Learned estimates of DFT results for possibly hypothetical materials (not simulated directly).

ML-r²SCAN+rVV10 with HSE06 band edges predicts that Pb(111) on LiYF4(112) (scheelite structure) has an n-type SBH of 3.7 eV. ML-hybrid DFT (HSE06) predicts that Ge1 Pt9 Sn2 (P4/mmm) has an estimated energy gap of 0.0 eV. ML-r²SCAN with HSE06 band edges predicts that Mg<sub>Al</sub> in Al1 P2 Sc1 (P-4m2) (remark: further charges may be stable) has a (0/−1) thermodynamic transition level above the valence band edge of 0.2 eV. ML-r²SCAN with HSE06 band edges predicts that H<sub>i</sub> in Al2 Mo1 O6 (P4<sub>2</sub>/mnm) (remark: further charges may be stable) has a (+1/0) thermodynamic transition level above the valence band edge of 1.8 eV. ML-r²SCAN+U+rVV10 gives the (11-20) surface of BiFeO3 (R3c) a surface energy of 1.3 J/m². ML-DFT (r2SCAN) predicts that a Mo1 Si4 Ti1(113) slab (P4/mmm) has an electron work function of 4.4 eV. ML-DFT (r2SCAN) gives an amorphous SiO<sub>2</sub>/HfO<sub>2</sub> gate stack with 50% Mo–50% Pr oxide dipole layer (remark: a learned potential made the glass; this method failed a lab check; the HfO2 is largely crystalline) a ΔV<sub>T</sub> of -0.40 V. ML-DFT (r2SCAN) predicts that Ti8Al4CN3 (P1) (remark: without LO-TO splitting) has a highest Γ-point phonon frequency of 691 cm⁻¹.